Estimated by a model fitted to DFT

crystal & method & remark & ideal work of separation [J/m²] \\
\hline
PdCoO$_{2}$(01$\bar{1}$2) [R$\bar{3}$m]/CoSn$_{2}$(110) [I4/mcm] interface & ML-r2SCAN+rVV10 & - & 1.63 \\
PtTe$_{2}$(0001) [P$\bar{3}$m1]/AlF$_{3}$(01$\bar{1}$2) [R$\bar{3}$c] interface & ML-r2SCAN+rVV10 & this method failed a lab check: work of separation & 0.21 \\
Ru(0001) deposited on B-type pentoxide-structured Ta$_{2}$O$_{5}$(110) & ML-r2SCAN+rVV10 & this method failed a lab check: a work of adhesion's change between two substrates & 1.48 \\
R-3m Sb(0001) on Fm-3m GdSb(100) & ML-r2SCAN+rVV10 & - & 0.66 \\
I-43d Sc4C3(110) on P21/m ZrS3(001) & ML-r2SCAN+rVV10 & - & 2.25 \\
Fm-3m Pt(111) on Pm-3m NbIr3(111) & ML-r2SCAN+rVV10 & - & 5.27 \\
Ag(110) [Fm$\bar{3}$m]/CdSe(111)A [F$\bar{4}$3m] interface & ML-r2SCAN+rVV10 & this method failed a lab check: work of separation & 0.97 \\
P-3m1 PtTe2(0001) on R-3m NaYS2(0001) & ML-r2SCAN+rVV10 & this method failed a lab check: work of separation & 0.37 \\
Li$_{3}$Sb(111) [Fm$\bar{3}$m]/InSb(111)A [F$\bar{4}$3m] interface & ML-r2SCAN+rVV10 & - & 1.06 \\
CaTiO$_{3}$(100) [Pnma]/Ba$_{3}$SiO$_{5}$(112) [I4/mcm] interface & ML-r2SCAN+rVV10 & - & 0.65 \\
MoN(10$\bar{1}$1) [P6$_{3}$mc]/W(110) [Im$\bar{3}$m] interface & ML-r2SCAN+rVV10 & - & 5.24 \\
KAgO(110) [I4/mmm]/LuTaO$_{4}$(010) [P2/c] interface & ML-r2SCAN+rVV10 & - & 0.53 \\
LaTe(100) [Fm$\bar{3}$m]/4H SiC(11$\bar{2}$0) interface & ML-r2SCAN+rVV10 & this method failed a lab check: work of separation & 1.75 \\
Ta(111) [Im$\bar{3}$m]/CaZn$_{2}$P$_{2}$(0001) [P$\bar{3}$m1] interface & ML-r2SCAN+rVV10 & this method failed a lab check: work of separation & 3.09 \\
BaMg$_{2}$P$_{2}$(10$\bar{1}$1) [P$\bar{3}$m1]/Ba$_{3}$In$_{2}$O$_{6}$(001) [I4/mmm] interface & ML-r2SCAN+rVV10 & - & 1.22 \\
Al(100) [Fm$\bar{3}$m]/AlInAs$_{2}$(001) [P$\bar{4}$m2] [zincblende (100)] interface & ML-r2SCAN+rVV10 & this method failed a lab check: work of separation & 1.16 \\
Cmcm SrSn(001) on C2/m TaAs2(20-1) & ML-r2SCAN+rVV10 & - & 1.47 \\
Rh(001) on VC(001) (rock salt structure) & ML-r2SCAN+rVV10 & this method has passed no lab check, and failed one on pairs that react & 3.84 \\
Cd(0001) deposited on rutile-structured MgF$_{2}$(110) & ML-r2SCAN+rVV10 & this method failed a lab check: a work of adhesion's change between two substrates & 0.35 \\
Nb$_{3}$Au(111) [Pm$\bar{3}$n]/PrN(100) [Fm$\bar{3}$m] interface & ML-r2SCAN+rVV10 & this method failed a lab check: work of separation & 2.51 \\
Re(0001) deposited on rhombohedral oxyfluoride-structured YOF(0001) & ML-r2SCAN+rVV10 & this method failed a lab check: a work of adhesion's change between two substrates & 0.54 \\
Re(10$\bar{1}$0) [P6$_{3}$/mmc]/LaRh$_{2}$(100) [Fd$\bar{3}$m] interface & ML-r2SCAN+rVV10 & - & 3.81 \\
BaS(100) [Fm$\bar{3}$m]/MgTe(10$\bar{1}$0) [P6$_{3}$mc] interface & ML-r2SCAN+rVV10 & - & 0.56 \\
WN(10$\bar{1}$2) [P$\bar{6}$m2]/GdSb(100) [Fm$\bar{3}$m] interface & ML-r2SCAN+rVV10 & - & 3.22 \\
I41/a SrWO4(001) on R-3c LaAlO3(01-12) & ML-r2SCAN+rVV10 & - & 1.16 \\
Xe(111) [Fm$\bar{3}$m]/RbSmS$_{2}$(0001) [R$\bar{3}$m] interface & ML-r2SCAN+rVV10 & - & 0.12 \\
Fe(110) [Im$\bar{3}$m]/YPt$_{3}$(110) [Pm$\bar{3}$m] interface & ML-r2SCAN+rVV10 & - & 4.49 \\
Pt$_{2}$Ge$_{3}$(100) [Pnma]/Ta$_{2}$N(10$\bar{1}$0) [P$\bar{3}$1m] interface & ML-r2SCAN+rVV10 & - & 3.45 \\
Cr(111) [Im$\bar{3}$m]/Mg$_{2}$PN$_{3}$(100) [Cmc2$_{1}$] interface & ML-r2SCAN+rVV10 & this method failed a lab check: work of separation & 2.25 \\
YSi$_{2}$(11$\bar{2}$0) [P6/mmm]/Pt$_{2}$Si$_{3}$(0001) [P6$_{3}$/mmc] interface & ML-r2SCAN+rVV10 & - & 2.51 \\
Pm-3m TbMg(110) on Pca21 CoAsS(010) & ML-r2SCAN+rVV10 & this method failed a lab check: work of separation & 2.73 \\
R-3m MgAl2Se4(0001) on Fm-3m Rb2PtCl6(111) & ML-r2SCAN+rVV10 & - & 0.23 \\